Rough figures, taken from calculations and perturbed at random.

According to approximate HSE06+SOC, the shift of the electron barrier for In for Ge in plane 3 (site 4, with 2 Ge and 2 Si as neighbours) at a contact of amorphous Ti0.50(Si,Ge)0.50 on Si0.5Ge0.5, sample 9 equals 0.51 eV.
For Si-site Sn at the junction of amorphous Ti0.50(Si,Ge)0.50 with Si0.5Ge0.5 (sample no. 13, layer 4, site no. 1, local environment: 2 Ge, 2 Si), the shift of the electron barrier at the approximate HSE06+SOC level of theory is about -0.17 eV.
Note that the approximate r²SCAN (VASP, relaxed, cells: 4, k points: 1) shift of the electron barrier for Si-site C at the junction of amorphous Ti0.50(Si,Ge)0.50 with Si0.5Ge0.5 (sample no. 17, layer 2, site no. 1, local environment: 2 Ge, 2 Si) is -0.10 eV.
What does approximate r²SCAN (VASP, relaxed) give for the shift of the electron barrier of Si-site Ga at the junction of amorphous Ti0.62(Si,Ge)0.38 with Si0.5Ge0.5 (sample no. 1, layer 4, site no. 1, local environment: 2 Ge, 2 Si)? about 0.66 eV.
With approximate r²SCAN (VASP, relaxed, spin orbit: False), the shift of the electron barrier for the Sb-for-Ge substitution at plane 4, site 3 (3 Ge + 1 Si coordination) in a-Ti0.50(Si,Ge)0.50-on-Si0.5Ge0.5 contact sample 3 is -0.6 eV.
The predicted shift of the electron barrier for As substituting for Si in plane 2 (site 1, 4 Si neighbors) at the a-Ni0.50Si0.50/Si interface, sample 3, using approximate r²SCAN (VASP, relaxed, k points: 4), is about -0.6 eV.
Here the shift of the electron barrier for As substituting for Si in plane 2 (site 1, 4 Si neighbors) at the a-Ti0.50Si0.50/Si interface, sample 1 is given by approximate HSE06+SOC as about -0.16 eV.
Note that the approximate r²SCAN (VASP, relaxed) shift of the electron barrier for S_Ge at the a-Ti0.50(Si,Ge)0.50/Si0.5Ge0.5 contact (plane 3, site 5, 2 Ge + 2 Si neighbours, wide sample 7) is -0.37 eV.
With the approximate r²SCAN (VASP, unrelaxed, k points: 4) functional, the shift of the electron barrier for interstitial P in the amorphous film of an a-Ti0.50Si0.50/Si contact (site 3, 1 Ti and 4 Si neighbors, sample 6) works out to 0.03 eV.
The approximate HSE06 (VASP, unrelaxed) result for the shift of the electron barrier of substitutional Se on Si site 4 (4 Si neighbours) in plane 5 of the a-Ti0.50(Si,Ge)0.50/Si0.5Ge0.5 interface (wide sample 5) is -0.90 eV.
